Approximate values from a learned model for possibly hypothetical materials (not simulated directly):

At the ML-r²SCAN+rVV10 with HSE06 band edges level, a Ni(111) coating on LaGaO₃(120) shows an n-SBH of 2.49 eV.
According to ML-r²SCAN+rVV10, a Ti₅Se₄(100) (I4/m)/TiN(100) (Fm-3m) junction (remark: this method failed a lab check) has a work of separation of 0.74 J/m^2.
At the ML-r²SCAN+rVV10 with HSE06 band edges level, a Fe(110) coating on Y₂SiO₅(−111) shows an n-SBH of 2.68 eV.
According to ML-HSE, a (001)-oriented monoclinic MgSrO₂ surface (C2/m) (from the bulk band edges) has a valence band maximum below the vacuum level of 5.41 eV.
At the ML-r²SCAN+rVV10 level, CuZn(110) on KCl(001) (rock salt structure) (remark: this method failed a lab check) shows a work of separation of 0.29 J/m^2.
According to ML-r²SCAN+rVV10, a Sb(0001) coating on W-terminated W₂B(001) (remark: this method failed a lab check) has a work of separation of 2.12 J/m^2.
According to ML-r²SCAN, cubic Mn₉Ga₆ZrLi₄ (F-43m) has an estimated band gap Eg of 0.00 eV.
According to ML-r²SCAN+rVV10 with HSE06 band edges, a Bi dopant on a S site in monoclinic silicon disulfide (SiS₂) (P2₁/c) (remark: further charges may be stable) has a (0/1+) charge transition level above the VBM of 1.46 eV.
At the ML-r²SCAN with HSE06's shift level, non-crystalline 52.9SiO₂–17.6La₂O₃–15.4Al₂O₃–14Nb₂O₅ (mol%) (remark: a learned potential made the glass; this method failed a lab check) shows an estimated Tauc gap energy ET of 4.80 eV.
According to ML-r²SCAN+rVV10, tetragonal FeV₄TiS₈ (P4/nmm) has a formation energy of -1.19 eV/atom.
At the ML-r²SCAN with hybrid band edges level, the amorphous Sm₀.₆Ta₀.₄O₁.₉/GaN heterojunction (remark: a learned potential made the glass; this method failed a lab check; 4f levels left out) shows a conduction-edge offset (Sm₀.₆Ta₀.₄O₁.₉ relative to GaN) of 1.63 eV.
At the ML-r²SCAN+rVV10 with HSE06 band edges level, W on Nb's site in Fr2RbNbTe4 (I-42m) (remark: further charges may be stable) shows a (1−/0) charge transition level above the VBM of 1.93 eV.
At the ML-r²SCAN with HSE06 band edges level, the H-terminated diamond(100)–PtSb interface (remark: this method failed a lab check) shows an n-SBH of 4.91 eV.
At the ML model of a dielectric-dependent hybrid + SOC level, the K₀.₅Na₀.₅TaO₃/La₀.₅Bi₀.₅InO₃ heterojunction on a (001) AgNbO₃ substrate (remark: this method failed a lab check) shows a valence band offset ΔEv (positive if lower in La₀.₅Bi₀.₅InO₃) of -1.00 eV.
At the ML-HSE level, a Li dopant on a Zn site in cubic BeZn₃Te₄ (P-43m) (remark: further charges may be stable) shows a (1−/0) charge transition level above the VBM of 0.08 eV.
At the ML-r²SCAN level, triclinic Al₂TiBa₃Te₃O₁₈ (P-1) shows a mh of 4.7 m_0.
According to ML-HSE06 + SOC, the In₀.₄₃₇₅Al₀.₅Ga₀.₀₆₂₅As₀.₇₅Sb₀.₂₅/Al₀.₀₆₂₅Ga₀.₉₃₇₅As₀.₇₅Sb₀.₂₅ heterojunction on a (001) InP substrate (remark: this method failed a lab check) has a conduction band offset ΔEc (positive if lower in In₀.₄₃₇₅Al₀.₅Ga₀.₀₆₂₅As₀.₇₅Sb₀.₂₅) of -0.24 eV.
According to ML-r²SCAN with HSE06 band edges, interstitial P in orthorhombic BaCsP (Pnma) (Δμ at the growth limit of lowest defect ΔHf) (remark: further charges may be stable) has a formation energy (EF = Eg/2) of 1.10 eV.
According to ML-r²SCAN on a learned potential's paths, Nb vacancy (V_Nb) diffusion in tetragonal Nb₃Ti₂₆GeC₃ (P4mm) (path: the easiest) has a migration energy ΔEm of 1.58 eV.
At the ML-HSE level, a C dopant on an O site in monoclinic vanadium(V) oxide (V₂O₅) (P2₁/m) (remark: further charges may be stable) shows a (0/1+) charge transition level above the VBM of 2.58 eV.
At the ML-r²SCAN level, triclinic Au₅Gd₃S₁₂ (P-1) shows a shear modulus μ of 21.8 GPa.
According to ML-r²SCAN+rVV10, orthorhombic Cu₂CaGeSe₄ (Ama2) has a shear modulus μ of 21.2 GPa.
At the ML-r²SCAN level, hexagonal ScHS (P6₃/mmc) shows an electron effective mass m* of 0.59 m_0.
At the ML-r²SCAN with HSE06 band edges level, a Mn dopant on a Mg site in huntite CaMg₃C₄O₁₂ (remark: further charges may be stable) shows a (1−/0) charge transition level above the VBM of 6.34 eV.